Surrogate-model predictions for materials that may not exist (not first-principles results)

According to ML-DFT-r2SCAN, Cu9Pd7RuPtRh (Pm) has an ε2^inter(3 eV) of 11.4. According to ML-DFT-r2SCAN, N4NiIn3 (Pmmn) has an ε2^inter(3 eV) of 5.95.